# ML estimates for real and hypothetical materials (not simulated directly)

monoclinic Mo3Cu13 [Cm, #8] was studied in ML-r2SCAN, quasi-harmonic to first order, where its mean linear thermal expansion at 300 K by r2SCAN equals 12.3 10⁻⁶/K.